Calculated results with some random noise added

approximate HSE06 gives substitutional Hf on the Al site in the first coordination shell of Si at a site normally held by Al in w-AlN a +2/+1 charge-state transition energy above the VBM of 4.94 eV.

approximate HSE06 gives Ca at a Hf site paired with a H interstitial in m-HfO2 (remark: the host may rearrange around Ca_Hf–H_i(+2); the host may rearrange around Ca_Hf–H_i(+1)) a thermodynamic +2/+1 level above the valence band of 0.41 eV.

approximate HSE06 gives the Ca_Ga-Zn_Ga pair in β-Ga2O3 [C2/m] (remark: the host may rearrange around Ca_Ga–Zn_Ga(+1)) a pair binding energy (Ca_Ga(0) + Zn_Ga(+1) → Ca_Ga–Zn_Ga(+1)) of 0.02 eV.

approximate r2SCAN predicts that interstitially diffusing Mg carrying total charge +2 in zinc-blende GaSb has a migration barrier (in all three dimensions) of 0.45 eV.

approximate HSE06 predicts that the nearest-neighbour configuration of Na at an interstitial site and the Pt-on-Si substitution in silicon has a pair binding energy at total charge +1 of 0 eV.

approximate HSE06 gives F on O's site next to interstitial O in α-Al2O3 [R-3c] (remark: the host may rearrange around F_O–O_i(+2)) a binding energy of the pair in charge state +2 of 0.66 eV.

approximate HSE06 predicts that the As_Si-B_C complex in 4H-SiC has a complex binding energy for total charge +1 of 0.71 eV.

approximate HSE06 gives the 1NN complex of C substituting for N with an extra F atom between lattice sites in wurtzite GaN (remark: C_N–F_i can rearrange into a lower defect; F_i can rearrange into a lower defect) a binding energy (positive if they attract) (Fermi level at the conduction band's bottom) of -0.17 eV.

approximate HSE06 predicts that a Mg atom occupying a Ga site next to a P vacancy in zinc-blende GaP (remark: v_P can rearrange into a lower defect) has a binding energy (attraction positive) for Mg_Ga(-1) + v_P(-1) → Mg_Ga–v_P(-2) of -0.07 eV.

approximate HSE06 predicts that the Sr_Hf-H_i complex in Hf0.5Zr0.5O2 in hafnia's polar orthorhombic form, with Hf and Zr in alternate (001) planes (remark: the host may rearrange around Sr_Hf–H_i(+2); the host may rearrange around Sr_Hf–H_i(+1)) has a ε(+2/+1) − E_V of 1.06 eV.

approximate HSE06 predicts that fluorine substituting for oxygen paired with an oxygen vacancy in zircon, ZrSiO4 (remark: the host may rearrange around F_O(-1)) has a complex binding energy with E_F at the host's own trapped electron's level of 0.22 eV.

approximate HSE06 predicts that As on Te's site next to As on Te's site in zinc-blende CdTe (remark: a lower state of As_Te–As_Te(+1) may be missing; the host may rearrange around As_Te(+1)) has a binding energy (attraction positive) for As_Te(0) + As_Te(+1) → As_Te–As_Te(+1) of 0.36 eV.

approximate HSE06 gives an empty B lattice site next to Al at a site normally held by B in bulk hexagonal BN (remark: Al_B–v_B(0) has rearranged away from the named sites) a position of the 0/-1 level above the VBM of 2.92 eV.

approximate HSE06 gives substitutional Ti on the Zr site as a nearest neighbour of one La atom in place of a host Zr atom in monoclinic ZrO2 (remark: the host may rearrange around La_Zr–Ti_Zr(+2); the host may rearrange around La_Zr(+2); the host may rearrange around Ti_Zr(+2)) a binding energy (Fermi level at the host's own trapped hole's level) of 0.32 eV.

approximate HSE06 predicts that the N_O-Si_Ga complex in crystalline InGaZnO4, with Ga and Zn ordered in rows has an energy gain upon N_O(+1) + Si_Ga(+1) → N_O–Si_Ga(+2) of -0.02 eV.

approximate HSE06 predicts that the Sn_C-C_i pair in diamond (remark: Sn_C–C_i(0) may not be converged; Sn_C–C_i(-1) may not be converged) has a ε(0/-1) above the valence band maximum of 2.95 eV.

approximate HSE06 predicts that Sn occupying one In site next to a vacancy on the In sublattice in zinc-blende InP (remark: Sn_In–v_In(+1) can rearrange into a lower defect; Sn_In–v_In(0) can rearrange into a lower defect; Sn_In–v_In can rearrange into a lower defect) has a (+1/0) level measured from the valence band maximum of -0.31 eV.

approximate HSE06 gives the nearest-neighbour pair of one As atom in place of a host Ga atom and Te occupying one As site in zinc-blende GaAs [F-43m] a binding energy (positive if they attract) (As_Ga(0) + Te_As(+1) + e⁻ → As_Ga–Te_As(0)) of 0.52 eV.

approximate HSE06 predicts that Mn_int in the +2 charge state in MgO [Fm-3m] (rock-salt, unpaired electrons: 5) has an activation energy for migration (in all three dimensions) of 0.47 eV.